Surrogate-model predictions

ZrRu (100) (Pm-3m)/Zr₂InN (0001) (P6₃/mmc); ML-r2SCAN+rVV10; work of interfacial separation 4.89 J/m2
P63/mmc Ti(0001) on Fm-3m LaS(100); ML-r2SCAN+rVV10; work of interfacial separation 1.99 J/m2